Please note that all values here are machine-learned estimates of the indicated method's results, not actual calculations or measurements. Some random noise has been added.

Property: binding energy; system: the Cu_W substitutional defect and an interstitial Cl atom side by side in WS2 (P63/mmc) (remark: all defects neutral); ML-predicted HSE06 value: 1.3 eV.
The ML-predicted HSE06 result for the defect binding energy (pair and separate parts all uncharged, positive means bound) of Hf at a site normally held by Ge immediately neighbouring La substituting for Ge in Ge is 1.8 eV.
ML-predicted HSE06 defect-pair binding energy (all species neutral, positive for attraction) for the Ti interstitial and Zr occupying one Ga site side by side in InGaZnO4: -0.2 eV.
The ML-predicted HSE06 value of the defect-defect binding energy for the first-neighbour pair formed by Fe at an interstitial site and Ca substituting for Ge in Ge (Fd-3m) (remark: all defects neutral) is about 1.82 eV.
ML-predicted r2SCAN puts the dopant segregation energy for an extra Mn atom between lattice sites at the Si(001) face beneath a layer of YCu5 (remark: an idealized interface) at about -1.76 eV.
As for a complex of a single Be atom replacing Ge and the Nb interstitial at nearest-neighbour separation in SiGe (F-43m), the defect-pair binding energy (all species neutral, positive for attraction) with ML-predicted HSE06 comes out at about 1.60 eV.
